Estimates from a network trained on simulations for possibly hypothetical materials (not calculations):

1. BLaMoO6 (space group P21, no. 4): ML-r2SCAN and HSE06 optical refractive index 1.87
2. ordered IrGa0.5Al0.5 (space group P4/mmm, no. 123): ML-r²SCAN intensity reflection coefficient at 450 nm 42.3 %